Crystal, Symmetry, System, Method, Remark, Result
SbAs₃Se₆, #2, -, ML-r²SCAN+rVV10, -, estimated band gap 1.32 eV
MnCd₇Te₈, #216, "Br_Te, under the most favorable growth conditions for the defect", ML-r²SCAN+rVV10 with HSE06 band edges, further charges may be stable, formation energy with the Fermi level at midgap 0.36 eV
Ca₃La₂UP₆, #12, v_P, ML-DD-RSH-CAM, further charges may be stable, transition level ε(-1/0) measured from the VBM 1.34 eV
melt-quenched amorphous (HfO₂)₀.₇₂₁(Al₂O₃)₀.₁₆₃(SiO₂)₀.₁₁₆, -, -, ML-r²SCAN, a learned potential made the glass, static dielectric constant ε0 14.4
CuGaO, #129, -, ML-r²SCAN, -, estimated band gap 0.00 eV
ordered SrGa₀.₅Al₁.₅O₄, #4, T = 300 K, ML-r²SCAN+U, -, lattice thermal conductivity κl in the absence of isotopic disorder 2.24 W/m·K
Ca₁₈HfNi₃N₁₇, #15, carriers: holes, "ML-HSE06 with spin-orbit coupling where it matters, averaged at 300 K, over all directions", -, direction-averaged hole mass from HSE06 4.7 m₀
tetragonal GeO₂(101) with a CrBr₃(0001) overlayer, -, -, ML-r²SCAN+rVV10 with HSE06 band edges, -, valence band discontinuity ΔEv (positive if higher in CrBr₃) 1.19 eV
CdBe₂O₃, #9, Ga_Cd, ML-HSE, further charges may be stable, transition level ε(0/+1) measured from the VBM 3.67 eV
melt-quenched amorphous Y₀.₃₇Zr₀.₂₇Hf₀.₂₆Al₀.₁O₁.₂₁₉N₀.₃₆₄, -, -, ML-r²SCAN+rVV10, a learned potential made the glass, Young's modulus 132 GPa
amorphous Si58Ta16Y17Ti9 oxide, -, -, ML-r²SCAN, a learned potential made the glass, formation energy per atom (ΔEf) -3.08 eV per atom
Ra₂ScPaO₆(211) surface, #225, -, ML-r²SCAN+U, -, VBM depth below vacuum 4.61 eV
"crystalline RuTa on a ZrO₂ substrate, interfacial oxygen 2 nm⁻²", -, -, ML-r²SCAN, a learned potential made the glass; this method failed a lab check, "Φm,eff 4.03 eV"
Tm₀.₈Al₀.₂O₁.₅/Si interface, -, -, ML-r²SCAN with hybrid band edges, a learned potential made the glass; this method failed a lab check; 4f levels left out, conduction-band offset ΔEc (Tm₀.₈Al₀.₂O₁.₅ minus Si) 1.76 eV
melt-quenched amorphous (Ta₂O₅)₀.₆₁₃(HfO₂)₀.₃₈₇, -, -, ML-r²SCAN+rVV10, a learned potential made the glass, mass density 7.95 g cm⁻³
Rb4Na2In6AgH6Ir, P1, (011) surface, ML-r²SCAN, -, VBM depth below vacuum 3.15 eV
Cd₈Ni₃Se₃O₂₀(123̄2) surface, #146, -, ML-r²SCAN, -, surface energy per unit area 0.95 J/m^2
LiRh(CO₃)₂, #14, -, ML-r²SCAN, -, estimated band gap 1.99 eV
film of Cu(001) on Ca-terminated orthorhombic perovskite-type CaZrO₃(010), -, -, ML-r²SCAN+rVV10 with HSE06 band edges, -, n-type barrier height 1.98 eV
olivine lithium zinc bromide, -, "neutral v_Li, Li-rich limit", ML-r²SCAN, -, formation energy E_f 4.47 eV
CdSb₂, #96, T = 300 K, ML-r²SCAN, -, lattice thermal conductivity κl in the absence of isotopic disorder 3.17 W/m·K
LiIn3CrMo11Se12, P1, -, ML-r²SCAN+rVV10, -, bulk elastic modulus 45.2 GPa
orthorhombic dicalcium stannide, -, Li_Ca, ML-r²SCAN with HSE06 band edges, further charges may be stable, transition level ε(-1/0) measured from the VBM 0.00 eV
Zr(CN2)2, Fddd, -, ML-r²SCAN, -, shear modulus of elasticity 76 GPa
melt-quenched amorphous (Y₂O₃)₀.₃₃₃(TiO₂)₀.₅₇₃(SiO₂)₀.₀₉₃, -, -, ML-r²SCAN, a learned potential made the glass, static dielectric constant ε0 20.8
Zr₃InC(210) surface, #221, -, ML-r²SCAN, -, WF 3.54 eV
melt-quenched amorphous (HfO₂)₀.₇₁₄(La₂O₃)₀.₀₉₉(SiO₂)₀.₁₈₇, -, -, ML-r²SCAN, a learned potential made the glass, static dielectric constant ε0 17.0
Rh2Sb on c-BN(110), -, -, ML-r²SCAN with HSE06 band edges, this method failed a lab check, n-type barrier height 2.97 eV
YScO₃(001) with a Ta₃N₅(001) overlayer, -, -, ML-r²SCAN+rVV10 with HSE06 band edges, -, valence band discontinuity ΔEv (positive if higher in Ta₃N₅) 1.30 eV
aluminum oxyhydroxide, #62, -, ML-GW (G0W0 from r²SCAN), -, estimated band gap 9.65 eV
FeNi₃(111)/MgSiN₂(010) interface, -, -, ML-r²SCAN+rVV10, this method failed a lab check, ideal work of separation 2.29 J/m^2
AcInO₂Se, #11, -, ML-r²SCAN, -, me* 0.31 m₀